Neural-network predictions

ML-DFT-r2SCAN predicts that orthorhombic Cs-Zn-Pb-Sn compound Cs4Zn2PbSn (space group No. 59) (temperature: 300) has an isotropic average of the lattice thermal conductivity tensor at 300 K without isotopic disorder (phonon Boltzmann equation, r2SCAN meta-GGA) of 0.35 W/m·K. ML-DFT-r2SCAN gives monoclinic ordered BaRaHoTa0.5Nb0.5O6 (space group No. 14) (absolute temperature 300 K) an isotope-pure lattice thermal conductivity (LTC) of 1.98 W/m·K. ML-r2SCAN+rVV10 gives tetragonal Na2Zn7Sn2As8 (sodium zinc tin arsenide) (space group No. 115) an isotropic average of the lattice thermal conductivity tensor at 300 K without isotopic disorder (phonon Boltzmann equation, r2SCAN meta-GGA) of 1.98 W/m·K. ML-DFT-r2SCAN gives rhombohedral Lu6SeO12 (space group No. 148) an isotropic average of the lattice thermal conductivity tensor at 300 K without isotopic disorder (phonon Boltzmann equation, r2SCAN meta-GGA) of 5.2 W/m·K.